Machine-learning estimates for materials that may not exist

We ran ML-DFT-r2SCAN on glassy Si0.81Mg0.12Ti0.07OxNy (N/(N+O) = 0.33) (remark: a learned potential made the glass) and found that its formation energy per atom (ΔEf) is -2.24 eV atom⁻¹.
We ran ML-r2SCAN+rVV10 on glassy 91.9HfO2-7.1TiO2-1La2O3 (mol%) (remark: a learned potential made the glass) and found that its modulus of elasticity is 147 GPa.
When MgCN2 (Cmcm) is calculated with ML-r2SCAN+rVV10 (remark: without LO-TO splitting), the highest Γ-point phonon frequency is 2241 cm^-1.
We ran ML-r2SCAN+rVV10 on the TiO2 (100) (rutile type)–Os (0001) interface (remark: this method failed a lab check) and found that its separation work is 1.19 J/m2.
We ran ML-DFT-r2SCAN on orthorhombic V3NiP2 (Pmn2_1) and found that its estimated band gap is 0.00 eV.
We ran ML-r2SCAN+rVV10 on glassy 48Ta2O5-32Al2O3-20La2O3 (mol%) (remark: a learned potential made the glass) and found that its formation energy per atom (E_form) is -3.25 eV atom⁻¹.
When interstitial oxygen diffusion in monoclinic K2CoO3 (P2_1/m) (ion charge: 2, path: the easiest) is calculated with ML-HSE06 on a learned potential's paths, the migration barrier Em is 0.95 eV.
We ran ML-DFT-r2SCAN on monoclinic LiYGe2Se4 (Cm) and found that its electron effective mass m* is 0.29 m_e.